Machine-learning estimates, not calculations

R-3c GaF3(10-14) on I-42d CuInTe2(110)
functional: estimated r2SCAN+rVV10
work of separation: 0.6 J/m²

SrGa4(101)/PtSn(10-10) interface
functional: estimated r2SCAN+rVV10
work of separation: 1.69 J/m²